Estimated by a model fitted to DFT

4H-SiC, complex of a V_C vacancy and a K_i interstitial by ML-estimated HSE06 -> binding energy with pair and constituents neutral 2.49 eV
polar orthorhombic HfO2, Ni atom at an interstitial site beside Lu on the Hf site by estimated HSE06 -> binding energy in the neutral charge state 3.08 eV